formula & space group & method & result \\
\hline
Mg12Zn5InAg5Ge & Cm & ML-r2SCAN meta-GGA & ħω_p 5.2 eV \\
ReZr2 & P6_3/mmc & ML-r2SCAN, quasi-harmonic to first order & mean linear thermal expansion coefficient at 300 K from r2SCAN 6 ppm/°C \\
AuCuIn2Te4 & I-4 & ML-r2SCAN+rVV10 & directionally averaged lattice thermal conductivity κl at 300 K for a monoisotopic composition (Peierls–Boltzmann equation, r2SCAN) 1.1 W/(m·K) \\
Y2Al3 & Fdd2 & ML-r2SCAN meta-GGA & modulus of rigidity 45 GPa \\